Estimates for ideal, clean interfaces

Cmcm ZrSi2(010) on Pm-3m TiRe(110) | ML-r2SCAN+rVV10 | work of separation: 5.21 J/m²
Sr(001) on YSi(111) (CrB structure) | ML-r2SCAN+rVV10 (remark: this method has passed no lab check, and failed one on pairs that react) | work of separation: 1.08 J/m²
film of PdCoO2(0001) [R-3m] on As2O5(101) [P212121] | ML-r2SCAN+rVV10 (remark: this method failed a lab check: work of separation) | work of separation: 2.45 J/m²
La(111) on LiYF4(101) (scheelite structure) | ML-r2SCAN+rVV10 (remark: this method failed a lab check: a work of adhesion's change between two substrates) | work of separation: 0.68 J/m²
Fm-3m ZrB12(110) on Pm-3m AuZn(110) | ML-r2SCAN+rVV10 | work of separation: 2.71 J/m²
P63/mmc WB2(10-12) on P63/mmc V2AlC(0001) | ML-r2SCAN+rVV10 | work of separation: 5.21 J/m²
film of YMg(111) [Pm-3m] on Ru(10-11) [P63/mmc] | ML-r2SCAN+rVV10 | work of separation: 3.64 J/m²
film of Ba3Nb2O8(01-12) [R-3m] on BaSnO3(100) [Pm-3m] | ML-r2SCAN+rVV10 | work of separation: 1.33 J/m²
film of LaMg(100) [Pm-3m] on LiH(100) [Fm-3m] | ML-r2SCAN+rVV10 (remark: this method failed a lab check: work of separation) | work of separation: 0.43 J/m²
P63/mcm Ti5Si3(0001) on Fm-3m Rh2P(111) | ML-r2SCAN+rVV10 | work of separation: 3.8 J/m²
film of MnPd(001) [P4/mmm] on Cu6Sn5(001) [C2/c] | ML-r2SCAN+rVV10 | work of separation: 2.96 J/m²
film of BiCuS2(001) [Pnma] on Cu3TaTe4(100) [P-43m] | ML-r2SCAN+rVV10 | work of separation: 0.52 J/m²
film of Cu3Sn(100) [Pmmn] on MgAg(111) [Pm-3m] | ML-r2SCAN+rVV10 | work of separation: 1.84 J/m²
film of HoMg(100) [Pm-3m] on Co2FeSi(110) [Fm-3m] | ML-r2SCAN+rVV10 | work of separation: 3.09 J/m²
film of In(001) [I4/mmm] on Ag2BaSnSe4(001) [I222] | ML-r2SCAN+rVV10 (remark: this method failed a lab check: work of separation) | work of separation: 0.48 J/m²
Pb(001) on AlF3(11−20) (rhombohedral trifluoride structure) | ML-r2SCAN+rVV10 (remark: this method failed a lab check: a work of adhesion's change between two substrates) | work of separation: 0.27 J/m²
film of Yb(111) [Fm-3m] on ZrO2(101) [P42/nmc] | ML-r2SCAN+rVV10 (remark: this method failed a lab check: work of separation) | work of separation: 1.52 J/m²
film of Y5Si3(0001) [P63/mcm] on Al(100) [Fm-3m] | ML-r2SCAN+rVV10 | work of separation: 2.3 J/m²
film of Pb(001) on Li2CO3(001) | ML-r2SCAN+rVV10 (remark: this method failed a lab check: a work of adhesion's change between two substrates) | work of separation: 0.34 J/m²
Im-3m W(100) on P4/mbm Mo3B2(100) | ML-r2SCAN+rVV10 | work of separation: 7.16 J/m²
film of Pa(110) [I4/mmm] on AlPO4(0001) [P3121] | ML-r2SCAN+rVV10 (remark: this method failed a lab check: work of separation) | work of separation: 2.45 J/m²
film of Ni(111) on Y2SiO5(001) | ML-r2SCAN+rVV10 (remark: this method failed a lab check: a work of adhesion's change between two substrates) | work of separation: 1.18 J/m²
film of SiC2N4(111) [Pn-3m] on Mg2Sn(111) [Fm-3m] | ML-r2SCAN+rVV10 | work of separation: 1.05 J/m²
film of NiS(02-21) [R3m] on NiAl(110) [Pm-3m] | ML-r2SCAN+rVV10 | work of separation: 2.02 J/m²
film of InS(010) [Pnnm] on InSb(110) [F-43m] | ML-r2SCAN+rVV10 | work of separation: 0.63 J/m²
film of ThSe(100) [Fm-3m] on Co2AlSi2(01-11) [P-3m1] | ML-r2SCAN+rVV10 | work of separation: 2.09 J/m²
film of TeO3(01-12) [R-3c] on ZrO2(110) [Pca21] | ML-r2SCAN+rVV10 | work of separation: 1.75 J/m²
C2/m Ga2O3(100) on P213 RuSi(100) | ML-r2SCAN+rVV10 | work of separation: 0.91 J/m²
film of CuAl(001) [C2/m] on BaSnO3(110) [Pm-3m] | ML-r2SCAN+rVV10 (remark: this method failed a lab check: work of separation) | work of separation: 2.09 J/m²
film of Ir(110) [Fm-3m] on YbSi2(10-11) [P6/mmm] | ML-r2SCAN+rVV10 | work of separation: 4.67 J/m²
P6/mmm YSi2(11-20) on Im-3m V(110) | ML-r2SCAN+rVV10 | work of separation: 3.49 J/m²
film of CaIr2P2(10-10) [P3221] on SrS(100) [Fm-3m] | ML-r2SCAN+rVV10 | work of separation: 0.93 J/m²